OsW7Sb16O48 (P1)
functional: ML-DFT-r2SCAN
formation energy: -1.70 eV per atom

Pt3Sn(111) on top of PtSi(011)
functional: ML-r²SCAN+rVV10
remark: this method failed a lab check
work of separation: 2.90 J/m²

Zn(10-10)–Bi2Te3 monolayer interface
functional: ML-r²SCAN+rVV10
unrelaxed work of separation: 0.42 J/m²

InxGa1−xAs (x = 0.4375)/In0.5Al0.5As0.75P0.25 heterojunction (substrate: In0.25Ga0.75As(001))
functional: ML-HSE06 with spin–orbit coupling
remark: this method failed a lab check
electron barrier from the first layer into the second: 0.60 eV

(H3O)BF4 (P-1)
functional: ML-r²SCAN+rVV10
bulk modulus: 18.9 GPa

Cd3ZnS4 (cadmium zinc sulfide) (P63mc), (21-30)-oriented surface
functional: ML-r²SCAN+rVV10
ionization potential: 6.25 eV

NaSnO(VO4) (P-1)
functional: ML-DFT-r2SCAN
remark: without LO-TO splitting
highest zone-center phonon frequency: 950 cm⁻¹

Sc-Cu-In compound ScCuIn (P-62m)
functional: ML-DFT-r2SCAN
plasma frequency: 3.44 eV